Rough figures, taken from calculations and perturbed at random.

System: the Si-B pair (Si$_{As}$–B$_{Ga}$) in gallium(III) arsenide (GaAs) (remark: B_Ga–Si_As(-1) can rearrange into a lower defect); functional: approximate HSE06; binding energy (Fermi energy at mid-gap, positive means attraction): 0.11 eV.
Evaluating the binding energy (Al$_{Si}^{0}$ + Si$_{Hf}^{0}$ → (Al$_{Si}$-Si$_{Hf}$)$^{0}$, positive means attraction) for Al on Si's site next to Si on Hf's site in HfSiO4 (I41/amd) (remark: Al_Si–Si_Hf can rearrange into a lower defect) with approximate HSE06 gives 1.5 eV.
Here the (2+/0) charge transition level above the VBM for the N-Ca pair (N$_{O}$–Ca$_{Al}$) in alpha-aluminum oxide (R$\bar{3}$c) (remark: the host may rearrange around Ca_Al–N_O(+2)) is given by approximate HSE06 as about 1.86 eV.
With approximate HSE06, the (1+/1−) charge transition level below the CBM for the Nb-Mg pair (Nb$_{Zr}$–Mg$_{Zr}$) in monoclinic zirconium dioxide (P2$_{1}$/c) (remark: the host may rearrange around Mg_Zr–Nb_Zr(+1)) is 4.2 eV.
The predicted impurity energy at the interface relative to the Si interior for Cu as an interstitial at the interface of Ge on Si(110) (0.8×10¹⁴ per cm²) (remark: another sort of site lies lower), using approximate r²SCAN, is about 0.0 eV.
Checked the approximate r²SCAN grain boundary segregation free energy for Zr-doped Cu at 500 K and got -1.1 eV.
Estimated binding energy (O$_{i}^{2-}$ + O$_{i}^{2-}$ → (O$_{i}$-O$_{i}$)$^{4-}$, positive means attraction) for the O-O pair (O$_{i}$–O$_{i}$) in ordered Hf$_{0.5}$Zr$_{0.5}$O$_{2}$ (Pc, chemically ordered alloy) (remark: O_i–O_i(-4) may not be converged) (approximate PBE0): 0.68 eV.
For a system consisting of P63/mmc V2AlC(0001) on P63/mmc Ta3AlC2(0001), the approximate r2SCAN+rVV10 work of separation (WoS) is 5.6 J/m2.
